ML estimates for possibly hypothetical materials (not first-principles results)

Compound & Symmetry & Case & Theory & Remark & IP [eV] \\
\hline
Hg2Sb2O2Se3 & C2/m & (100) surface, from the bulk band edges & ML-HSE06 & - & 5.3 \\
NaErS2 & R-3m & (0001) surface plane, from the bulk band edges & ML-HSE06 & 4f levels left out & 3.7 \\
CdB4O7 & Pmn2_1 & (110) surface plane, from the bulk band edges & ML-HSE06 & - & 8.2 \\
Y2C4O11 & C2/c & (201) surface plane, from the bulk band edges & ML-HSE06 & - & 8.8 \\
Be2GeON2 & P-4m2 & (211) surface plane, from the bulk band edges & ML-r²SCAN & - & 6.7 \\
Dy5ErSi3B2O18 & I-4 & (100) surface, from the bulk band edges & ML-r²SCAN & 4f levels left out & 7.0 \\
Sc2Cr3O12 & Pbcn & (111) surface, from the bulk band edges & ML-r²SCAN & - & 8.5 \\
Sr3Ga3Ge2NbO14 & P321 & (11-21) surface plane, from the bulk band edges & ML-r²SCAN & - & 7.2 \\
Mg3Cr5F24 & Pnma & (100) surface plane, from the bulk band edges & ML-HSE06 & - & 10.0 \\
TiSi & F-43m & (110) surface plane, from the bulk band edges & ML-HSE06 & - & 5.0 \\
GeO2 & P42/nmc & (001) surface, from the bulk band edges & ML-HSE06 & - & 9.9 \\
SrZrV2O8 & C2/m & (11-2) surface plane, from the bulk band edges & ML-r²SCAN & - & 7.9 \\